- Ag(111)/Sb2S3(100) junction: ML-r²SCAN+rVV10 (remark: this method failed a lab check) work of separation 0.62 J/m²
- R-3m GaGeTe(0001) on Fd-3m P(110), fit 2: ML-r²SCAN+rVV10 (remark: this method failed a lab check) work of separation 0.27 J/m²
- Cm ScAl3N4(010) [wurtzite (11-20)] on Im-3m W(100): ML-r²SCAN+rVV10 (remark: this method failed a lab check) work of separation 3.38 J/m²
- Sr(10-11)/IrF3(0001) junction: ML-r²SCAN+rVV10 (remark: this method failed a lab check) work of separation 5.07 J/m²
- ZnSe(110)/InSb(111)A junction: ML-r²SCAN+rVV10 (remark: this method failed a lab check) work of separation 0.43 J/m²
- MgWO4(010)/TlI(010) junction: ML-r²SCAN+rVV10 (remark: this method failed a lab check) work of separation 0.37 J/m²
- SrS(100)/ε-GaSe(0001) junction: ML-r²SCAN+rVV10 (remark: this method failed a lab check) work of separation 0.29 J/m²
- NbO(100)/NiSi(011) junction: ML-r²SCAN+rVV10 (remark: this method failed a lab check) work of separation 3.51 J/m²
- Fm-3m Ag(111) on P42/nmc Nb4O5(100): ML-r²SCAN+rVV10 (remark: this method failed a lab check) work of separation 2.19 J/m²
- Cu2SnTe3(010)/LaSeF(10-10) junction: ML-r²SCAN+rVV10 (remark: this method failed a lab check) work of separation 0.31 J/m²
- Au(111)/fcc Sn(100) junction, coincidence cell 3: ML-r²SCAN+rVV10 (remark: this method failed a lab check) work of separation 1.75 J/m²
- TiSb2(112)/Be(0001) junction: ML-r²SCAN+rVV10 (remark: this method failed a lab check) work of separation 1.69 J/m²
- Fd-3m Si(111) on F-43m BeSe(110): ML-r²SCAN+rVV10 (remark: this method failed a lab check) work of separation 1.13 J/m²
- AlB2-type YSi2(10-10)/Ga2AsP(100) [zincblende (110)] junction: ML-r²SCAN+rVV10 (remark: this method failed a lab check) work of separation 1.05 J/m²
- CaTiO3(100)/AgI(111)B junction: ML-r²SCAN+rVV10 (remark: this method failed a lab check) work of separation 0.47 J/m²
- Ga2Te5(121)/Li(111) junction: ML-r²SCAN+rVV10 (remark: this method failed a lab check) work of separation 1.86 J/m²
- LiH(100)/Ca4As2O(001) junction: ML-r²SCAN+rVV10 (remark: this method failed a lab check) work of separation 0.55 J/m²
- P63mc BeO(0001)B on P63/mmc MoSe2(0001), fit 2: ML-r²SCAN+rVV10 (remark: this method failed a lab check) work of separation 0.45 J/m²
- ZrTe5(010)/As2Te3(001) junction: ML-r²SCAN+rVV10 (remark: this method failed a lab check) work of separation 0.25 J/m²
- Ge2Sb2Te5(0001)/CdF2(111) junction, coincidence cell 2: ML-r²SCAN+rVV10 (remark: this method failed a lab check) work of separation 0.32 J/m²
- Pm-3m RuAl(110) on P63/mmc CuScO2(11-22), fit 2: ML-r²SCAN+rVV10 (remark: this method failed a lab check) work of separation 1.96 J/m²
- Fm-3m SrF2(110) on P4/mmm TiAl(110): ML-r²SCAN+rVV10 (remark: this method failed a lab check) work of separation 0.92 J/m²
- tetragonal HfO2(001)/Pd2Ge(11-21) junction: ML-r²SCAN+rVV10 (remark: this method failed a lab check) work of separation 1.08 J/m²
- P42/nmc ZrO2(001) on I4/mcm CuAl2(110): ML-r²SCAN+rVV10 (remark: this method failed a lab check) work of separation 1.55 J/m²